# ML estimates for possibly hypothetical materials

ML-r²SCAN+rVV10 run on Y6SbS5 [C2/m] finished: density = 5.09 g/cm³